# ML estimates for possibly hypothetical materials (not simulated directly)

With ML-r2SCAN+U shifted to the HSE06 gap, we obtain for barium nickel chromium oxide (Ba2NiCr2O6) (#139) an efficiency of an ideal solar cell 0.5 μm thick by direct absorption of 10.9 %.

With ML-r2SCAN+rVV10 shifted to the HSE06 gap, we obtain for K3SnBr6 (R-3) an efficiency of an ideal solar cell 0.5 μm thick by direct absorption of 10.3 %.

Calculations on SrIn2Po4 (#97) with ML-r2SCAN+rVV10 shifted to the HSE06 gap yield an efficiency of an ideal solar cell 0.5 μm thick by direct absorption of 8.5 %.

Calculations on barium magnesium oxide (BaMgO2) (#63) with ML-r2SCAN shifted to the HSE06 gap yield an efficiency of an ideal solar cell 0.5 μm thick by direct absorption of 0.0 %.